Estimated by a model fitted to DFT

ML-estimated r2SCAN+rVV10 gives Si(100) [Fd-3m] covered by Ir(111) [Fm-3m] (remark: this method failed a lab check: work of separation) a work of separation W_sep of 3.95 J/m^2.
ML-estimated r2SCAN+rVV10 predicts that R-3m MoB2(10-14) on Pm-3m CsCl(110) (remark: this method failed a lab check: work of separation) has a work of separation W_sep of 0.6 J/m^2.
ML-estimated r2SCAN+rVV10 predicts that MoSi2(001) [I4/mmm] covered by PrMg2(100) [Fd-3m] has a work of separation W_sep of 3.15 J/m^2.
ML-estimated r2SCAN+rVV10 gives BaTe3(001) [P-42_1m] covered by LaRh2(110) [Fd-3m] (remark: this method failed a lab check: work of separation) a work of separation W_sep of 2.03 J/m^2.